hexagonal cadmium selenide (0001)A/barium sulfide (100) interface
functional: ML-r2SCAN+rVV10 with HSE06 band edges
valence offset (film less substrate): 0.67 eV

indium nitride (10-10)/strontium selenide (100) interface
functional: ML-r2SCAN+rVV10 with HSE06 band edges
valence offset (film less substrate): 0.07 eV

tellurium (10-10)/cubic copper(I) iodide (110) interface
functional: ML-r2SCAN+rVV10 with HSE06 band edges
valence offset (film less substrate): 0.34 eV

R-3m SrZrN2(10-14) on I4/mmm BaO2(001), fit 2
functional: ML-r2SCAN+rVV10 with HSE06 band edges
valence offset (film less substrate): 2.08 eV

zinc telluride (110)/RuAl2 (111) interface
functional: ML-r2SCAN+rVV10 with HSE06 band edges
valence offset (film less substrate): -1.19 eV

monoclinic HZO (001) [ferroelectric hafnia (100)]/Sr3Ti2O7 (001) interface
functional: ML-r2SCAN+rVV10 with HSE06 band edges
valence offset (film less substrate): -0.72 eV

K3OI (110)/indium tantalate (110) interface
functional: ML-r2SCAN+rVV10 with HSE06 band edges
valence offset (film less substrate): 3.75 eV

ScNiBi (110)/bismuth stannate (110) interface
functional: ML-r2SCAN+rVV10 with HSE06 band edges
valence offset (film less substrate): 3.07 eV

barium zirconate (110)/Ag3PSe4 (010) interface
functional: ML-r2SCAN+rVV10 with HSE06 band edges
valence offset (film less substrate): -1.81 eV

disilicon dinitride oxide (110)/strontium pyroniobate (010) interface
functional: ML-r2SCAN+rVV10 with HSE06 band edges
valence offset (film less substrate): 1.82 eV

cubic zirconia (110)/Bi2OS2 (001) interface
functional: ML-r2SCAN+rVV10 with HSE06 band edges
valence offset (film less substrate): -1.61 eV

rhombohedral alumina (0001)/cadmium tin arsenide (100) interface, fit 3
functional: ML-r2SCAN+rVV10 with HSE06 band edges
valence offset (film less substrate): -3.00 eV

Fm-3m ThO2(110) on R-3m KDyS2(0001)
functional: ML-r2SCAN+rVV10 with HSE06 band edges
remark: 4f levels left out
valence offset (film less substrate): -1.95 eV

LiC (101)/germanium (111) interface
functional: ML-r2SCAN+rVV10 with HSE06 band edges
valence offset (film less substrate): -3.46 eV

cuprous oxide (111)/Sr3As4 (010) interface
functional: ML-r2SCAN+rVV10 with HSE06 band edges
valence offset (film less substrate): -0.58 eV

hexagonal cadmium selenide (10-10)/TiPtGe (110) interface
functional: ML-r2SCAN+rVV10 with HSE06 band edges
valence offset (film less substrate): -1.12 eV

hexagonal molybdenum disulfide (0001)/magnesium silicide (111) interface
functional: ML-r2SCAN+rVV10 with HSE06 band edges
valence offset (film less substrate): -0.97 eV

rubidium hexachloroplumbate (110)/ScNiBi (110) interface
functional: ML-r2SCAN+rVV10 with HSE06 band edges
valence offset (film less substrate): -2.59 eV

hexagonal molybdenum disulfide (0001)/rhombohedral germanium telluride (11-20) interface
functional: ML-r2SCAN+rVV10 with HSE06 band edges
valence offset (film less substrate): -0.84 eV

zinc oxide (10-10)/barium nickelate (11-20) interface
functional: ML-r2SCAN+rVV10 with HSE06 band edges
valence offset (film less substrate): 1.00 eV

bismuth tantalate (010)/Ga2AsP (100) [zincblende (110)] interface, fit 3
functional: ML-r2SCAN+rVV10 with HSE06 band edges
valence offset (film less substrate): -2.33 eV

barium telluride (100)/Bi2GeTe4 (0001) interface
functional: ML-r2SCAN+rVV10 with HSE06 band edges
valence offset (film less substrate): 0.27 eV

P4/nmm LaOCl(001) on P3221 SiO2(01-11), fit 3
functional: ML-r2SCAN+rVV10 with HSE06 band edges
valence offset (film less substrate): 1.34 eV

P63/mmc MoS2(0001) on Fm-3m NaBr(100)
functional: ML-r2SCAN+rVV10 with HSE06 band edges
valence offset (film less substrate): 1.22 eV

Bi2Te2Se (0001)/germanium selenide (100) interface
functional: ML-r2SCAN+rVV10 with HSE06 band edges
valence offset (film less substrate): -0.45 eV

silver aluminum sulfide (101)/lithium zinc phosphide (110) interface
functional: ML-r2SCAN+rVV10 with HSE06 band edges
valence offset (film less substrate): -1.23 eV

GeAsSe (001)/cadmium diphosphide (100) interface
functional: ML-r2SCAN+rVV10 with HSE06 band edges
valence offset (film less substrate): -1.09 eV

potassium peroxide (110)/barium germanate (001) interface
functional: ML-r2SCAN+rVV10 with HSE06 band edges
valence offset (film less substrate): 2.28 eV

strontium hafnate (010)/YNiSb (100) interface, fit 3
functional: ML-r2SCAN+rVV10 with HSE06 band edges
valence offset (film less substrate): -4.08 eV

Fm-3m KCl(110) on R-3m LaCuO2(01-12)
functional: ML-r2SCAN+rVV10 with HSE06 band edges
valence offset (film less substrate): -2.27 eV

R-3m AgScO2(01-12) on Pm-3m BaSnO3(100), fit 4
functional: ML-r2SCAN+rVV10 with HSE06 band edges
valence offset (film less substrate): 1.17 eV

P-4m2 InGaSb2(100) [zincblende (110)] on I41/a SrMoO4(001)
functional: ML-r2SCAN+rVV10 with HSE06 band edges
valence offset (film less substrate): 4.17 eV